melt-quenched amorphous Ga₀.₀₅Ge₀.₁₃As₀.₄₇Te₀.₃₅ was studied in an ML model of a learned potential, where its ρ equals 5.07 g/cm3.
an indium phosphide/In₀.₈₇₅Ga₀.₁₂₅As₀.₄₃₇₅P₀.₅₆₂₅ heterostructure, pseudomorphic on In₀.₅₆₂₅Al₀.₄₃₇₅P(001) was studied in ML-HSE06 + SOC (remark: this method failed a lab check), where its hole barrier from InP into In₀.₈₇₅Ga₀.₁₂₅As₀.₄₃₇₅P₀.₅₆₂₅ equals -0.28 eV.
Within ML-r2SCAN meta-GGA, Na2Nb2PbO7 [Cm] is found to have a total (electronic + ionic) dielectric constant of 75.
SrY4Se7 [Cm] was studied in ML-r2SCAN meta-GGA, where its high-frequency dielectric constant equals 6.70.
CsGa₇ [No. 166] was studied in ML-r2SCAN meta-GGA, where its ρ(300 K) equals 91 uOhm cm.
Within ML-r2SCAN, quasi-harmonic to first order, Mn₃NiAl₄ [No. 47] is found to have a mean linear thermal expansion coefficient at room temperature from r2SCAN of 13.3 ×10⁻⁶ K⁻¹.
Within ML-r2SCAN+U and HSE06, CaCoF₄ [No. 88] is found to have a total (electronic + ionic) dielectric constant of 11.1.
Within ML-r2SCAN meta-GGA, Sr4Zn3Si3O13 [P-43n] (remark: without LO-TO splitting) is found to have a highest Γ-point phonon frequency of 989 cm⁻¹.